Estimates for ideal, clean interfaces

{"compound": "cubic ZrO₂(111) with a FeRh(110) overlayer", "method": "ML-predicted r²SCAN+rVV10", "remark": "this method failed a lab check: work of separation", "work of separation [J m-2]": 1.43}